crystal  symmetry  method  result
trigonal Ag4Al2Ga  P3m1, No. 156  ML-r2SCAN  plasma frequency 6.69 eV
orthorhombic LaMgSc2Zn6Ag9Au16  Cmm2, No. 35  ML-r2SCAN  plasma frequency 4.61 eV
orthorhombic YNiRhTi2  Pmmn, No. 59  ML-r2SCAN  plasma frequency 2.79 eV
orthorhombic CaNiAl4  Pmma, No. 51  ML-r2SCAN  plasma frequency 3.48 eV
rhombohedral ordered Hf1.5Ti1.5MnFeRu  R3m, No. 160  ML-r2SCAN  plasma frequency 3.05 eV
tetragonal ZnHo9P2  P4/mmm, No. 123  ML-r2SCAN  plasma frequency 1.98 eV
trigonal Ba2InGa6  P-3m1, No. 164  ML-r2SCAN  plasma frequency 4.39 eV
monoclinic Yb3In4Ag5Ir4Pd  Pm, No. 6  ML-r2SCAN  plasma frequency 3.08 eV
rhombohedral Ba3Te2  R-3m, No. 166  ML-r2SCAN+rVV10  plasma frequency 1.25 eV
tetragonal MnFe2Zn  P4/mmm, No. 123  ML-r2SCAN  plasma frequency 4.49 eV
Sc4Bi4AsS7  Cmm2  ML-r2SCAN+rVV10  plasma frequency 4.22 eV
monoclinic Ca2YScSe4  P2/m, No. 10  ML-r2SCAN  plasma frequency 3.94 eV
Al2Ga6CoBi6  Immm  ML-r2SCAN+rVV10  plasma frequency 3.99 eV
cubic La2Y2Hf3Ni3  Pm-3m, No. 221  ML-r2SCAN, from the Fermi surface  ⟨ω_p⟩ 3.28 eV
monoclinic CaAu3Sn2  C2/m, No. 12  ML-r2SCAN  plasma frequency 4.04 eV
tetragonal CsNiPb4  I4/mcm, No. 140  ML-r2SCAN  plasma frequency 2.89 eV
orthorhombic YTi7Co6NiRh2  Amm2, No. 38  ML-r2SCAN  plasma frequency 2.13 eV
tetragonal RuZrIn  I4mm, No. 107  ML-r2SCAN  plasma frequency 3.31 eV
trigonal MgScB4Ir2W6  P3m1, No. 156  ML-r2SCAN  plasma frequency 2.99 eV
Zn4FeCo3  P4/mmm  ML-r2SCAN  plasma frequency 4.44 eV
PdNiBi  F-43m  ML-r2SCAN  plasma frequency 6.38 eV
W5AuBi  P-4m2  ML-r2SCAN  plasma frequency 3.69 eV
trigonal Mg3Sb2As4  P-3m1, No. 164  ML-r2SCAN+rVV10  plasma frequency 1.84 eV
rhombohedral Y2MoSc  R-3m, No. 166  ML-r2SCAN  plasma frequency 2.69 eV
orthorhombic ZrPd6Cu5  Cmmm, No. 65  ML-r2SCAN  plasma frequency 4.31 eV
orthorhombic Mg5ZnGa6  Immm, No. 71  ML-r2SCAN  plasma frequency 8.79 eV
tetragonal Ca2MnRh4P3  P-4m2, No. 115  ML-r2SCAN  plasma frequency 2.10 eV
MgPd72Si23  P1  ML-r2SCAN  plasma frequency 2.54 eV
monoclinic Mg3NiGa3  C2/m, No. 12  ML-r2SCAN  plasma frequency 5.24 eV
cubic CoRhGaAl  F-43m, No. 216  ML-r2SCAN  plasma frequency 4.53 eV
hexagonal Y5ScZn6  P63/m, No. 176  ML-r2SCAN  plasma frequency 3.00 eV
cubic Cu3Sn  Fm-3m, No. 225  ML-r2SCAN, from the Fermi surface  ⟨ω_p⟩ 7.85 eV